Estimates for ideal, clean interfaces

## ScB2(10-11) [P6/mmm]/LaGaO3(100) [Pnma] interface
estimated r2SCAN+rVV10 results
remark: this method failed a lab check: work of separation
work of separation: 2.3 J/m²

## YOF(0001) [R-3m]/ZnS(0001)B [P63mc] interface
estimated r2SCAN+rVV10 results
work of separation: 0.41 J/m²

## LuRh2(111) [Fd-3m]/Ca4P2O(001) [I4/mmm] interface
estimated r2SCAN+rVV10 results
remark: this method failed a lab check: work of separation
work of separation: 2.18 J/m²

## Fe3O4(110) [Fd-3m]/Co2FeAl(110) [Fm-3m] interface
estimated r2SCAN+rVV10 results
work of separation: 2.62 J/m²

## WN(10-10) [P-6m2]/Ca4As2O(001) [I4/mmm] interface
estimated r2SCAN+rVV10 results
remark: this method failed a lab check: work of separation
work of separation: 0.91 J/m²

## AuBr(001) [P42/ncm]/AlF3(10-11) [R-3c] interface
estimated r2SCAN+rVV10 results
work of separation: 0.19 J/m²

## Au(111)/LaScO3(010) (orthorhombic perovskite structure)
estimated r2SCAN+rVV10 results
remark: this method failed a lab check: a work of adhesion's change between two substrates
work of separation: 1.14 J/m²

## Fm-3m TbAs(100) on P-3m1 PdTe2(0001)
estimated r2SCAN+rVV10 results
work of separation: 0.67 J/m²

## Os(0001) [P63/mmc]/Sr2Si(010) [Pnma] interface
estimated r2SCAN+rVV10 results
remark: this method failed a lab check: work of separation
work of separation: 2.83 J/m²

## PbTiO3(100) [P4mm]/LaSF(001) [P4/nmm] interface
estimated r2SCAN+rVV10 results
work of separation: 1.14 J/m²

## Tl(0001)/Ga2O3(0001) (corundum structure)
estimated r2SCAN+rVV10 results
remark: this method failed a lab check: a work of adhesion's change between two substrates
work of separation: 0.84 J/m²

## HoHg(111) [Pm-3m]/Pb(100) [Fm-3m] interface
estimated r2SCAN+rVV10 results
work of separation: 1.78 J/m²

## Mo2N(001) [I41/amd]/HgI2(001) [P42/nmc] interface
estimated r2SCAN+rVV10 results
remark: this method failed a lab check: work of separation
work of separation: 1.66 J/m²

## Ru(0001) [P63/mmc]/NiSi(001) [Pnma] interface
estimated r2SCAN+rVV10 results
work of separation: 4.2 J/m²

## ScSe(100) [Fm-3m]/Li3TaO4(001) [C2/c] interface
estimated r2SCAN+rVV10 results
remark: this method failed a lab check: work of separation
work of separation: 0.77 J/m²

## I41/a CaMoO4(001) on P63/mmc Li3As(0001)
estimated r2SCAN+rVV10 results
work of separation: 0.63 J/m²

## FeRh(100) [Pm-3m]/Cu(100) [Fm-3m] interface
estimated r2SCAN+rVV10 results
work of separation: 3.4 J/m²

## Hf3Te2(001) [I4/mmm]/Cu2ZnSnS4(100) [I-4] interface
estimated r2SCAN+rVV10 results
remark: this method failed a lab check: work of separation
work of separation: 0.58 J/m²

## PdSi(011) [Pnma]/RbLuSe2(0001) [R-3m] interface
estimated r2SCAN+rVV10 results
remark: this method failed a lab check: work of separation
work of separation: 0.42 J/m²

## RuAl(110)/Ga2O3(100) (β-gallia structure)
estimated r2SCAN+rVV10 results
remark: this method failed a lab check: a work of adhesion's change between two substrates
work of separation: 1.15 J/m²

## Hf5Te4(110) [I4/m]/Ag(111) [Fm-3m] interface
estimated r2SCAN+rVV10 results
work of separation: 1.29 J/m²

## Fm-3m Co2FeSi(110) on P63mc InN(11-20)
estimated r2SCAN+rVV10 results
remark: this method failed a lab check: work of separation
work of separation: 2.63 J/m²

## Fm-3m Na2Te(111) on Fm-3m PbS(100)
estimated r2SCAN+rVV10 results
work of separation: 0.41 J/m²

## P-6m2 TaN(11-20) on R-3c AlF3(10-11)
estimated r2SCAN+rVV10 results
remark: this method failed a lab check: work of separation
work of separation: 1.58 J/m²

## Ag(100) [Fm-3m]/Ni3P(110) [I-4] interface
estimated r2SCAN+rVV10 results
work of separation: 2.1 J/m²

## Na(110)/RuB2(110) (ruthenium diboride structure)
estimated r2SCAN+rVV10 results
remark: this method has passed no lab check, and failed one on pairs that react
work of separation: 1.79 J/m²

## MoB2(10-11) [R-3m]/GdVO4(100) [I41/amd] interface
estimated r2SCAN+rVV10 results
remark: this method failed a lab check: work of separation
work of separation: 1.52 J/m²

## Th(100) [Fm-3m]/ZnSe2(110) [Pa-3] interface
estimated r2SCAN+rVV10 results
remark: this method failed a lab check: work of separation
work of separation: 3.21 J/m²

## Ni3S2(21-31) [R32]/BaSnO3(110) [Pm-3m] interface
estimated r2SCAN+rVV10 results
remark: this method failed a lab check: work of separation
work of separation: 0.91 J/m²

## CoGa(110) [Pm-3m]/ZrC(100) [Fm-3m] interface
estimated r2SCAN+rVV10 results
work of separation: 2.15 J/m²

## CuAu3(111) [Pm-3m]/HfIr3(111) [Pm-3m] interface
estimated r2SCAN+rVV10 results
work of separation: 3.79 J/m²

## Cu(111)/Ti2N(110) (anti-rutile structure)
estimated r2SCAN+rVV10 results
remark: this method has passed no lab check, and failed one on pairs that react
work of separation: 3.04 J/m²